ZnS(110) covered by Fe5Si3
functional: ML-DFT (r2SCAN)
interface energy: 2.1 J/m²

GaN(000-1) covered by LuSi
functional: ML-DFT (r2SCAN)
interface energy: 0.2 J/m²

Ga2AsSb(001) covered by ZrBi
functional: ML-DFT (r2SCAN)
interface energy: 0.1 J/m²

InP(100) covered by TaPd2
functional: ML-DFT (r2SCAN)
interface energy: 0.4 J/m²

InAlP2(110) covered by Y3Si5
functional: ML-DFT (r2SCAN)
interface energy: -0.1 J/m²

ZnO(0001) covered by Zr5Ge3
functional: ML-DFT (r2SCAN)
interface energy: -2.7 J/m²

AuGa2 on GaN(10-10)
functional: ML-DFT (r2SCAN)
interface energy: 1.2 J/m²

TiRu on Si(110), with segregated W
functional: ML-DFT (r2SCAN)
interface energy: 0.8 J/m²

InP(100) covered by VN
functional: ML-DFT (r2SCAN)
interface energy: 0.8 J/m²

Pd5B2 on In2AsP(110)
functional: ML-DFT (r2SCAN)
interface energy: 0.4 J/m²

InGaP2(001) covered by TiN
functional: ML-DFT (r2SCAN)
interface energy: 1.5 J/m²

VCoSi on 3C-SiC(110)
functional: ML-DFT (r2SCAN)
interface energy: 2.9 J/m²

RuSb on SiGe(001)
functional: ML-DFT (r2SCAN)
interface energy: 0.2 J/m²

GaAs(110) covered by LaNi3
functional: ML-DFT (r2SCAN)
interface energy: -1.0 J/m²

O-terminated diamond(111) covered by YRh
functional: ML-DFT (r2SCAN)
interface energy: -5.8 J/m²

F-terminated diamond(110) covered by HfGa3
functional: ML-DFT (r2SCAN)
interface energy: -3.5 J/m²